{"compound": "Pb3Pa2Se8", "space_group": "C2/m", "method": "ML-r²SCAN+rVV10", "CBM effective mass [m₀]": 7.9}